Formula	Space group	Functional	Shear modulus G [GPa]
MgZr₃Ti₁₀In₈Pd₂	F4̄3m	ML-r²SCAN	50
PdPt₆Cu	Fm3̄m	ML-r²SCAN	76
Nb₇ReN₇	C2/m	ML-r²SCAN	179
Sr₂Ga₂AgMo₃N₆	P4/mmm	ML-r²SCAN	67
IrCuZn2	P4/mmm	ML-r²SCAN	76
HfCr₂Pt₉	P4/mmm	ML-r²SCAN	98
Cr3PtO6	R3	ML-r2SCAN+U	105
Ca₃ZrSc₃Cu₁₆Au₃	P4/mmm	ML-r²SCAN	35.8